Estimated by a model fitted to DFT

Formula & Space group & Case & Method & Remark & Result \\
\hline
silicon & - & complex of substitutional Ag on the Si site and the Te-on-Si substitution at nearest-neighbour separation & surrogate HSE06 & - & binding energy (positive if they attract) (Fermi level at the conduction band's bottom) 2.13 eV \\
4H-SiC & P63mc & complex of chlorine substituting for carbon and zinc at a silicon site & ML-predicted HSE06 & shallow levels aren't counted & 0/-1 level, VBM-referenced 2.81 eV \\
wurtzite AlN & - & nearest-neighbor pair of a Sn_Al substitution and oxygen in place of one nitrogen atom & estimated HSE06 & - & binding energy (positive if they attract) (O_N(+1) + Sn_Al(-1) → O_N–Sn_Al(0)) 2 eV \\
monoclinic HfO2 & - & Se occupying one O site and Lu at a site normally held by Hf on neighbouring sites & estimated HSE06 & - & neutral binding energy 1.61 eV \\
SiGe, ordered as zinc blende (the real alloy is random) & - & Ga_Si-Zn_Ge complex & surrogate HSE06 & - & charge-conserving binding energy for Ga_Si(-1) + Zn_Ge(-2) → Ga_Si–Zn_Ge(-3) -1 eV \\
wurtzite GaN & - & C in place of one Ga atom paired with an extra, interstitial O atom & ML-HSE06 & - & binding energy (positive if they attract) (Fermi level at the valence band's top) 1.25 eV \\
monoclinic ZrO2 & P21/c & Cl at an interstitial site paired with C at an interstitial site at nearest-neighbour distance & estimated HSE06 & - & complex binding energy for total charge +4 0.42 eV \\
hexagonal BN & - & calcium at a boron site paired with yttrium on the boron site & surrogate HSE06 & - & binding energy for Ca_B(0) + Y_B(0) → Ca_B–Y_B(0) 1.28 eV \\
α-Al2O3 & - & nearest-neighbor pair of substitutional Mo on the Al sublattice and substitutional Ca on the Al sublattice & ML-HSE06 & - & binding energy for E_F pinned at the valence band's top -0.32 eV \\
NiSi & Pnma & Ge substituting Si and migrating via a Si vacancy, orthorhombic & surrogate r2SCAN & - & migration barrier 1.69 eV \\
wurtzite ZnO & - & Sn on Zn's site next to interstitial Li & estimated HSE06 & - & binding energy in the neutral charge state 0.06 eV \\
α-quartz SiO2 & - & Se_O-H_i pair & surrogate HSE06 & - & energy gain upon Se_O(0) + H_i(-1) → Se_O–H_i(-1) 0.56 eV \\